Properties predicted by machine learning for real and hypothetical materials (not first-principles results)

Within ML-r²SCAN, Bi2IrO6 in R3 is found to have an E_form of -0.98 eV atom⁻¹.

The (11-20) surface of Al5Co2 in R-3m was studied in ML-r²SCAN, where its surface energy γ equals 1.56 J/m2.